Surrogate-model predictions for possibly hypothetical materials (not first-principles results):

With ML-r2SCAN, we obtain for MoScSi (Pnma) an ε$_{2}$ at 1.5 eV excluding the intraband (Drude) term of 24.4.